At the ML-DFT (r2SCAN) level, ScTiGe₂Sn₂ (space group P3m1, trigonal) (remark: probably metallic, and in good metals electrons carry most of the heat) shows a theoretical minimum κL of 0.727 W m⁻¹ K⁻¹. At the ML-DFT (r2SCAN) level, SrPd2Sn2 (space group P21/m) (remark: probably metallic, and in good metals electrons carry most of the heat) shows a theoretical minimum κL of 0.484 W m⁻¹ K⁻¹. At the ML-DFT (r2SCAN) level, Co₃GaPt₂Ca₂ (space group Cm, monoclinic) (remark: probably metallic, and in good metals electrons carry most of the heat) shows a theoretical minimum κL of 0.642 W m⁻¹ K⁻¹. According to ML-DFT (r2SCAN), Ru₂LaGe (space group Cmcm, orthorhombic) (remark: probably metallic, and in good metals electrons carry most of the heat) has a theoretical minimum κL of 0.709 W m⁻¹ K⁻¹. According to ML-DFT (r2SCAN), MnGe₆Rh (space group R3̄m, rhombohedral) (remark: probably metallic, and in good metals electrons carry most of the heat) has a theoretical minimum κL of 0.776 W m⁻¹ K⁻¹. At the ML-DFT (r2SCAN) level, Al₂Zn₁₂Mg₅ (space group C2/m, monoclinic) (remark: probably metallic, and in good metals electrons carry most of the heat) shows a theoretical minimum κL of 0.827 W m⁻¹ K⁻¹. According to ML-DFT (r2SCAN), ZnSc₃ (space group Pm3̄m, cubic) (remark: probably metallic, and in good metals electrons carry most of the heat) has a theoretical minimum κL of 0.86 W m⁻¹ K⁻¹. According to ML-DFT (r2SCAN), Co₆BeP₄ (space group P1, triclinic) (remark: probably metallic, and in good metals electrons carry most of the heat) has a theoretical minimum κL of 1.73 W m⁻¹ K⁻¹.